Predictions of a model fitted to DFT for materials that may not exist (not simulated directly).

## CaAlO(BO3) (Ccc2), point defect Al_B
ML-hybrid DFT (HSE06) results
remark: further charges may be stable
transition level above valence band (+1/0): 1.03 eV

## NaPO3ClH3 (P63), H vacancy
ML-hybrid DFT (HSE06) results
remark: further charges may be stable
transition level above valence band (+1/0): 1.56 eV

## Cu2HgGeSeS3 (Cm), point defect Tm_Hg
ML-hybrid DFT (HSE06) results
remark: further charges may be stable; 4f levels left out
transition level above valence band (+1/0): 0.92 eV

## SiS2 (P63/mmc), interstitial Si
ML-r2SCAN+rVV10 with HSE06 band edges results
remark: further charges may be stable
transition level above valence band (+1/0): 1.70 eV

## AgCuHgSiS4 (I-4), point defect Eu_Hg
ML-DD-RSH-CAM results
remark: further charges may be stable
transition level above valence band (+1/0): 0.66 eV

## CsSnSe3 (P-1), point defect Sb_Se
ML-hybrid DFT (HSE06) results
remark: further charges may be stable
transition level above valence band (+1/0): 1.12 eV

## MoFe2P12 (Pbcn), point defect Se_P
ML-r2SCAN with HSE06 band edges results
remark: further charges may be stable
transition level above valence band (+1/0): 0.61 eV

## Sr2InGeN (P21/m), Ge vacancy
ML-hybrid DFT (HSE06) results
remark: further charges may be stable
transition level above valence band (+1/0): 0.37 eV

## CaSi(BO3)2 (R-3), point defect Fe_Ca
ML-DD-RSH-CAM results
remark: further charges may be stable
transition level above valence band (+1/0): 3.94 eV

## Zn3P2As4 (P21/c), point defect Va_As
ML-hybrid DFT (HSE06) results
remark: further charges may be stable
transition level above valence band (+1/0): 0.56 eV

## BaSiF6 (R-3m), Cr on Si's site
ML-hybrid DFT (HSE06) results
remark: further charges may be stable
transition level above valence band (+1/0): 1.22 eV

## CaFe2O4-type strontium indate, point defect Zr_In
ML-DD-RSH-CAM results
remark: further charges may be stable
transition level above valence band (+1/0): 4.66 eV

## monoclinic erbium pentaphosphate, point defect O_i
ML-DD-RSH-CAM results
remark: further charges may be stable; 4f levels left out
transition level above valence band (+1/0): 3.80 eV

## AsTeCl (F-43m), interstitial Cl
ML-DD-RSH-CAM results
remark: further charges may be stable
transition level above valence band (+1/0): 0.96 eV

## Zn2FeCr3O8 (R-3m), Cr on Fe's site
ML-r2SCAN with HSE06 band edges results
remark: further charges may be stable
transition level above valence band (+1/0): 1.23 eV

## Hg2SiO4 (Fddd), point defect F_O
ML-hybrid DFT (HSE06) results
remark: further charges may be stable
transition level above valence band (+1/0): 2.58 eV

## InWN3 (I212121), point defect W_i
ML-r2SCAN with HSE06 band edges results
remark: further charges may be stable
transition level above valence band (+1/0): 2.15 eV

## ScNbO4 (scandium niobate) (P2/c), point defect F_O
ML-hybrid DFT (HSE06) results
remark: further charges may be stable
transition level above valence band (+1/0): 4.24 eV

## Ca2CdSe3 (Cc), point defect Se_Cd
ML-hybrid DFT (HSE06) results
remark: further charges may be stable
transition level above valence band (+1/0): 0.81 eV

## Ca4HfZrO8 (P-3m1), point defect Ta_Zr
ML-r2SCAN with HSE06 band edges results
remark: further charges may be stable
transition level above valence band (+1/0): 4.67 eV

## Ra2SiO4 (Pnma), interstitial O
ML-hybrid DFT (HSE06) results
remark: further charges may be stable
transition level above valence band (+1/0): 0.86 eV

## Na2S (sodium sulphide) (Fm-3m), point defect Zn_Na
ML-hybrid DFT (HSE06) results
remark: further charges may be stable
transition level above valence band (+1/0): 3.33 eV

## Tl3NbS4 (Fdd2), point defect S_i
ML-r2SCAN+rVV10 with HSE06 band edges results
remark: further charges may be stable
transition level above valence band (+1/0): 0.35 eV

## InAlN2 (I-42d), Mg on In's site
ML-r2SCAN with HSE06 band edges results
remark: further charges may be stable
transition level above valence band (+1/0): 0.06 eV